Rough figures, taken from calculations and perturbed at random

With approximate HSE06, we obtain for C on O's site next to Sn on In's site in bixbyite In2O3 (remark: C_O–Sn_In(+7) has rearranged away from the named sites; C_O–Sn_In(+7) may not be converged; C_O(+6) may not be converged) an energy gain upon C_O(+6) + Sn_In(+1) → C_O–Sn_In(+7) of -1.99 eV.
Calculations on the In_Hf substitutional defect immediately neighbouring the Sn-on-Hf substitution in monoclinic HfO2 (P21/c) with approximate HSE06 yield a binding energy associated with In_Hf(-1) + Sn_Hf(0) → In_Hf–Sn_Hf(-1) of 0.34 eV.
Calculations on substitutional Mg on the Al site and one Ga atom in place of a host Al atom on neighbouring sites in 2H-AlN with approximate HSE06 yield a E_B (neutral) of 0.03 eV.
With approximate HSE06, we obtain for the first-neighbour pair formed by the C-on-O substitution and the Ga_Al substitutional defect in α-Al2O3 (remark: C_O–Ga_Al(+6) may not be converged; C_O(+6) may not be converged) a pair binding energy (C_O(+6) + Ga_Al(0) → C_O–Ga_Al(+6)) of -0.13 eV.
Calculations on B occupying one Si site and the Al_Si substitutional defect on neighbouring sites in 4H-SiC with approximate HSE06 yield an energy of the 0/-1 transition above the valence band top of 0.44 eV.
With approximate r2SCAN, we obtain for arsenic migration by the interstitial mechanism in HfZrO4 (Pc) (ordered ferroelectric, charge +5) an energy barrier for diffusion (excluding formation) (along [1 0 0]) of 2.76 eV.
Calculations on the B_Si-N_Si pair in diamond cubic Si with approximate HSE06 yield a transition level above valence band (0/-1) of 0.99 eV.
Calculations on a single F atom replacing O in the first coordination shell of a vacancy on the O sublattice in monoclinic ZrO2 (P21/c) with approximate HSE06 yield a complex binding energy for total charge +2 of -0.49 eV.
Calculations on a B atom occupying a Ga site paired with F in place of one N atom in wurtzite GaN (P63mc) with approximate HSE06 yield a Fermi-level-dependent binding energy at mid-gap of 1.01 eV.